trigonal LuSr₄P₉O₂₈ [P3̄1m, No. 162] by ML-r2SCAN => minimal lattice thermal conductivity (k_min) 1.17 W/m-K
orthorhombic Zn₄NiIr₂ [Cmmm, No. 65] by ML-r2SCAN (remark: probably metallic, and in good metals electrons carry most of the heat) => minimal lattice thermal conductivity (k_min) 0.90 W/m-K
orthorhombic ordered ScAs₀.₂₅P₀.₇₅ [Cmmm, No. 65] by ML-r2SCAN (remark: probably metallic, and in good metals electrons carry most of the heat) => minimal lattice thermal conductivity (k_min) 1.21 W/m-K
orthorhombic TlSm₄S₃ [Cmmm, No. 65] by ML-r2SCAN (remark: probably metallic, and in good metals electrons carry most of the heat) => minimal lattice thermal conductivity (k_min) 0.601 W/m-K
monoclinic Pt₅Sn₈Zr₂Y₆Sr [Pm, No. 6] by ML-r2SCAN (remark: probably metallic, and in good metals electrons carry most of the heat) => minimal lattice thermal conductivity (k_min) 0.588 W/m-K
hexagonal LuSe₂ [P6₃/mmc, No. 194] by ML-r2SCAN (remark: probably metallic, and in good metals electrons carry most of the heat) => minimal lattice thermal conductivity (k_min) 0.327 W/m-K
rhombohedral Y₂Nb₄Al₃Si₉Bi₆ [R3̄m, No. 166] by ML-r2SCAN (remark: probably metallic, and in good metals electrons carry most of the heat) => minimal lattice thermal conductivity (k_min) 0.729 W/m-K
monoclinic Cr₂N₃Mn₃ [Pm, No. 6] by ML-r2SCAN (remark: probably metallic, and in good metals electrons carry most of the heat) => minimal lattice thermal conductivity (k_min) 1.58 W/m-K
orthorhombic Cu₁₂Co₇MgY₄ [Pmma, No. 51] by ML-r2SCAN (remark: probably metallic, and in good metals electrons carry most of the heat) => minimal lattice thermal conductivity (k_min) 0.96 W/m-K
Hf3Zr3PtAs2 [P-62m] by ML-r2SCAN (remark: probably metallic, and in good metals electrons carry most of the heat) => minimal lattice thermal conductivity (k_min) 0.778 W/m-K
Sc3AlO [I4/mmm] by ML-r2SCAN (remark: probably metallic, and in good metals electrons carry most of the heat) => minimal lattice thermal conductivity (k_min) 1.26 W/m-K
monoclinic Au₅Ru₃ [C2/m, No. 12] by ML-r2SCAN (remark: probably metallic, and in good metals electrons carry most of the heat) => minimal lattice thermal conductivity (k_min) 0.640 W/m-K
BeIr2S4 [Fd-3m] by ML-r2SCAN => minimal lattice thermal conductivity (k_min) 0.98 W/m-K
hexagonal Ir₃Ni₃Nb₆Y₂Ba₄ [P6/mmm, No. 191] by ML-r2SCAN (remark: probably metallic, and in good metals electrons carry most of the heat) => minimal lattice thermal conductivity (k_min) 0.508 W/m-K
tetragonal Mg₃Ba₄ [I4/mmm, No. 139] by ML-r2SCAN (remark: probably metallic, and in good metals electrons carry most of the heat) => minimal lattice thermal conductivity (k_min) 0.265 W/m-K
cubic Re₂WNb [Fm3̄m, No. 225] by ML-r2SCAN (remark: probably metallic, and in good metals electrons carry most of the heat) => minimal lattice thermal conductivity (k_min) 0.99 W/m-K
monoclinic V₃Sb₃Ir₃RuC₂ [Cm, No. 8] by ML-r2SCAN (remark: probably metallic, and in good metals electrons carry most of the heat) => minimal lattice thermal conductivity (k_min) 0.93 W/m-K
monoclinic Ti₂AgHoO₆ [Pm, No. 6] by ML-r2SCAN => minimal lattice thermal conductivity (k_min) 1.39 W/m-K
hexagonal Sn₃Mg₆La₂ [P6̄2m, No. 189] by ML-r2SCAN (remark: probably metallic, and in good metals electrons carry most of the heat) => minimal lattice thermal conductivity (k_min) 0.629 W/m-K
orthorhombic ordered Ba₀.₅Ca₀.₅Sn [Pmn2₁, No. 31] by ML-r2SCAN (remark: probably metallic, and in good metals electrons carry most of the heat) => minimal lattice thermal conductivity (k_min) 0.405 W/m-K
triclinic Cu₈Si₃CS₁₂ [P1, No. 1] by ML-r2SCAN => minimal lattice thermal conductivity (k_min) 0.96 W/m-K
Co4GeSb3 [Pm] by ML-r2SCAN (remark: probably metallic, and in good metals electrons carry most of the heat) => minimal lattice thermal conductivity (k_min) 0.97 W/m-K
Sc2CoGeSi [C2/m] by ML-r2SCAN (remark: probably metallic, and in good metals electrons carry most of the heat) => minimal lattice thermal conductivity (k_min) 1.24 W/m-K
rhombohedral AgSnZn₆Sr₂ [R3̄m, No. 166] by ML-r2SCAN (remark: probably metallic, and in good metals electrons carry most of the heat) => minimal lattice thermal conductivity (k_min) 0.542 W/m-K